# A fitted model's guesses for possibly hypothetical materials

Formula; Symmetry; Method; Remark; Maximum spin moment within an atomic sphere [Bohr magnetons]
LaMnNiAs2; I-4m2, no. 119; ML-r2SCAN meta-GGA; -; 3.7
Ti6RuCl10; P-1, no. 2; ML-r2SCAN+rVV10; -; 0.9
Cu2MgHfO4; C2/m, no. 12; ML-r2SCAN+U; -; 0.8
Mn2Nb2Ge3B; P3121; ML-r2SCAN meta-GGA; -; 3.0
MnInTaO6; P42nm, no. 102; ML-r2SCAN+U; -; 2.6
NiFe2F8; C2, no. 5; ML-r2SCAN+U; -; 4.0
BaMn2(PO4)2; P-3, no. 147; ML-r2SCAN+U; -; 4.1
Cs5ReO6; C2/m, no. 12; ML-r2SCAN meta-GGA; -; 0.7
W3ZnNi4; Pmm2; ML-r2SCAN meta-GGA; -; 0.4
NdNiGe; P-62m, no. 189; ML-r2SCAN meta-GGA; 4f moments left out; 0.3
La2Ti5Ir3; P-6m2, no. 187; ML-r2SCAN meta-GGA; -; 0.4
Y6Co2Fe; Immm, no. 71; ML-r2SCAN meta-GGA; -; 2.4
V4FeAu5; P4/mmm, no. 123; ML-r2SCAN meta-GGA; -; 3.2
CrNiAl2; P4/mmm, no. 123; ML-r2SCAN meta-GGA; -; 2.9
VPd5Ga; P4/mmm, no. 123; ML-r2SCAN meta-GGA; -; 1.6
Fr3VO3; P21/m, no. 11; ML-r2SCAN+rVV10; -; 1.1